# Surrogate-model predictions for possibly hypothetical materials

* Ba2Pu15O32 [P4/m], (210) surface: ML-r2SCAN adsorption energy of H by r2SCAN -0.8 eV
* CoGePt₆ [Fmmm], (013)-oriented surface: an ML model of the study of adsorption in HSE06+D4 (starting from r2SCAN's structures) adsorption energy of Cl by HSE06+D4 -1.0 eV
* CGa₂Mo₃ [P4₁32], (110)-oriented surface: ML-r2SCAN adsorption energy of H by r2SCAN -0.8 eV
* Co₂SnTeTi₂ [I-42d], (110)-oriented surface: an ML model of the study of adsorption in HSE06+D4 (starting from r2SCAN+rVV10's structures) adsorption energy of H by HSE06+D4 -1.4 eV
* K3ScU2S6 [C2/m], (100) surface: ML-RPBE adsorption energy of OH by RPBE -1.0 eV
* IrPrSb [Pnma], (100)-oriented surface: ML-RPBE adsorption energy of N by RPBE 0.2 eV
* IrMg [Cmcm], (001)-oriented surface: ML-r2SCAN adsorption energy of H by r2SCAN -0.9 eV
* Mn3Pd20P6 [P-3c1], (10-12) surface: ML-RPBE adsorption energy of N by RPBE 0.7 eV
* BaLa₂O₄ [Pnma], (010)-oriented surface: ML-r2SCAN adsorption energy of NH3 by r2SCAN -0.9 eV
* RbCu4In8 [I4/mmm], (100) surface: ML-RPBE adsorption energy of N by RPBE 1.1 eV
* MoNbNi₆ [Pmm2], (113)-oriented surface: ML-RPBE adsorption energy of C by RPBE 1.9 eV
* BeNb₄₈Si₁₅ [P1], (-115)-oriented surface: ML-RPBE adsorption energy of CO by RPBE -2.5 eV
* AlAu₄Zn [C2/c], (110)-oriented surface: an ML model of the study of adsorption in HSE06+D4 (starting from r2SCAN's structures) adsorption energy of H by HSE06+D4 0.0 eV
* Ru₄SbZr₃ [P4/mmm], (001)-oriented surface: ML-r2SCAN adsorption energy of H by r2SCAN -0.7 eV
* HfVGe [Pnma], (101) surface: an ML model of the study of adsorption in HSE06 (starting from r2SCAN+rVV10's structures) adsorption energy of O by HSE06 -3.1 eV
* CInTiV [P-6m2], (0001)-oriented surface: an ML model of the study of adsorption in HSE06+D4 (starting from r2SCAN's structures) adsorption energy of H by HSE06+D4 -1.6 eV
* Cr₃CuGa₂ [P4mm], (100)-oriented surface: ML-RPBE adsorption energy of OH by RPBE -0.7 eV
* InCa [Fm-3m], (100) surface: an ML model of the study of adsorption in HSE06+D4 (starting from r2SCAN+rVV10's structures) adsorption energy of CO by HSE06+D4 -0.8 eV
* Cu₃Ga₁₆La₄ [P4/mmm], (001)-oriented surface: ML-RPBE adsorption energy of N by RPBE -0.2 eV
* P₃Pt₄Sr₄Y₃ [P-6m2], (10-12)-oriented surface: ML-RPBE adsorption energy of H by RPBE -0.6 eV
* FeNiPt [Cmcm], (110)-oriented surface: ML-r2SCAN adsorption energy of O by r2SCAN 0.0 eV
* FeGa₃Ni₄ [P4/mmm], (001)-oriented surface: ML-r2SCAN adsorption energy of N by r2SCAN -0.5 eV
* Fe₄GeIn₃ [P4/mmm], (110)-oriented surface: an ML model of the study of adsorption in HSE06+D4 (starting from r2SCAN's structures) adsorption energy of OH by HSE06+D4 -0.4 eV
* C₂FeV₂ [I4/mmm], (105)-oriented surface: ML-r2SCAN adsorption energy of Cl by r2SCAN -1.6 eV